According to ML-HSE06, orthorhombic BiHg<sub>2</sub>O<sub>2</sub>(VO<sub>4</sub>) (Pnma) has a predicted band-gap energy of 3.34 eV. According to ML-HSE06, hexagonal Cd<sub>4</sub>Se<sub>3</sub>S (P6<sub>3</sub>mc) has a predicted band-gap energy of 1.73 eV. At the ML-DD-RSH-CAM with spin-orbit coupling level, Ba3Ni5Sn6OF41 (P21) shows a predicted band-gap energy of 5.25 eV. At the ML-HSE06 level, trigonal LiBaYCl<sub>6</sub> (P-31c) shows a predicted band-gap energy of 6.72 eV. According to ML-DD-RSH-CAM, Er2Si4CN6 (P21/c) (remark: 4f levels left out) has a predicted band-gap energy of 5.00 eV. According to ML-HSE06, orthorhombic Na<sub>2</sub>BaSnTe<sub>2</sub>S<sub>2</sub> (Fmm2) has a predicted band-gap energy of 1.94 eV. According to ML-HSE06, rhombohedral Ag<sub>8</sub>SnGe<sub>3</sub>S<sub>8</sub> (R-3m) has a predicted band-gap energy of 1.39 eV. According to ML-HSE06, cubic Ac<sub>3</sub>SnI<sub>3</sub> (I4<sub>1</sub>32) has a predicted band-gap energy of 0.00 eV. At the ML-HSE06 level, orthorhombic UCoI<sub>4</sub>O<sub>14</sub> (Immm) shows a predicted band-gap energy of 3.18 eV. At the ML-HSE06 level, monoclinic Ca<sub>2</sub>ZrRuO<sub>6</sub> (Pm) shows a predicted band-gap energy of 1.46 eV. At the ML-HSE06 level, tetragonal Ca<sub>2</sub>GaTaO<sub>6</sub> (P4mm) shows a predicted band-gap energy of 4.46 eV. According to ML-HSE06, tetragonal Sr<sub>3</sub>FeAl<sub>2</sub>Ru<sub>2</sub>O<sub>12</sub> (P4<sub>2</sub>/nnm) has a predicted band-gap energy of 0.34 eV. According to ML-HSE06, NbSbTe3 (Pnma) has a predicted band-gap energy of 0.28 eV. At the ML-HSE06 level, triclinic Si<sub>28</sub>H<sub>20</sub>Cl<sub>6</sub>N<sub>4</sub> (P-1) shows a predicted band-gap energy of 2.00 eV. According to ML-G0W0 with spin-orbit coupling, monoclinic Ba<sub>2</sub>Sr<sub>6</sub>Tl<sub>2</sub>Te<sub>9</sub> (C2/c) has a predicted band-gap energy of 2.51 eV. At the ML-HSE06 level, tetragonal Cu<sub>3</sub>Ru<sub>3</sub>Ga<sub>2</sub>P<sub>2</sub>S<sub>6</sub> (I-42m) shows a predicted band-gap energy of 0.00 eV. At the ML-HSE06 level, cubic Fr<sub>2</sub>KScF<sub>6</sub> (Fm-3m) shows a predicted band-gap energy of 8.83 eV. At the ML-HSE06 level, orthorhombic CaSn<sub>3</sub>Sb<sub>2</sub>Te<sub>6</sub>Se<sub>4</sub> (Amm2) shows a predicted band-gap energy of 0.00 eV. At the ML-HSEsol level, AlF3 (P42/mnm) shows a predicted band-gap energy of 10.27 eV. According to ML-HSE06, monoclinic CoPbF<sub>5</sub> (P2<sub>1</sub>/c) has a predicted band-gap energy of 3.35 eV. At the ML-HSE06 level, RaZnBe2O4 (P-62c) shows a predicted band-gap energy of 4.35 eV. According to ML-HSE06, rhombohedral Sr<sub>6</sub>ScSn<sub>2</sub>O<sub>12</sub> (R-3m) has a predicted band-gap energy of 0.00 eV. At the ML-HSE06 level, tetragonal RbBI<sub>4</sub> (P-4m2) shows a predicted band-gap energy of 3.59 eV. At the ML-HSE06 level, Ca3SrFe12O32 (C2/m) shows a predicted band-gap energy of 1.56 eV.